Compound; Symmetry; Method; m_e* [m_0]
MnSrF₆; R3̄m; ML-r²SCAN+U; 4
O₁₄H₁₈Br₂N₂S₂; P1̄; ML-r²SCAN+rVV10; 5
Mn₃TeS₂; Ibam; ML-r²SCAN, over all directions; 1.7
RbNa3Li12Si4O16; I4/m; ML-DFT-r2SCAN; 0.6
Ta₇O₁₉B; Pm; ML-DFT-r2SCAN; 0.9
TcCoLi₁₈O₁₅; C2; ML-DFT-r2SCAN; 12
TiRbKSb₂; C2/c; ML-r²SCAN+rVV10; 2.1
In₁₀Na₉Cs₁₅Cl₄₂; P1̄; ML-r²SCAN+rVV10; 2.6
C₄H₈Cl₂NpO₃; C2/c; ML-r²SCAN+rVV10; 21
Sn₄Pd₂CdCaO₁₂; Pmmm; ML-r²SCAN+rVV10, without spin-orbit coupling, over all directions; 0.4
PdHgRb₂F₆; Fm3̄m; ML-DFT-r2SCAN; 0.6
HfBa₂SiO₆; Fm3̄m; ML-DFT-r2SCAN; 0.8
C3H7MnNO6; Pna21; ML-r²SCAN+rVV10; 8
Sr4SbBr5; Pbcn; ML-r²SCAN+rVV10; 0.5
Ni₈Sn₇VB₁₆O₄₈; R3̄; ML-r²SCAN+U; 18
AlCu₂DyBa₂O₇; Ima2; ML-DFT-r2SCAN; 1.2